Estimates, from a fitted model

Table. ML-estimated lattice thermal conductivity [W/mK].
Ca1 Cu2 Te2, 1.17
Ta₀.₈₁Ru₀.₇₅Co₀.₂₅Sb, 3.35
NiN₀.₈₉Ge₀.₁₁, 14.1
Al2 Bi6 Sr5, 0.82
Cu₀.₀₀₉₄Ag₀.₀₀₀₆Bi₂Te₂Se, 0.91
Cu1 Fe1 Mg1 O6 V1, 4.42
Ge1 Ta1 Te3, 1.65
Ni3 Os1, 11.3
Ir6PtSi6, 4.35
Nd0.782Sm0.068Sb12Mo4, 1.60
As1 Ge1 Te1 (Pnna), 2.11
In2 Ni3 O2, 4.16
S1 Sn1 Te1, 1.71
As3 La1, 1.87
Al1 As1 Sr1, 4.05
Cl6 Cs1 Ga4, 0.76
Ni₁.₇₇Co₀.₂₃B, 7.5
Mg1 O1 Sb2, 3.49
Ti0.85Fe0.05Co0.95Sb, 8.0
W₀.₆Pd₀.₄S₂, 10.1
Mn1 N4, 8.4
ZrCo₀.₇SbIr₀.₃, 10.2
Au1 Cs4 K3 S8, 0.452
WO₀.₀₈S₁.₉₂, 79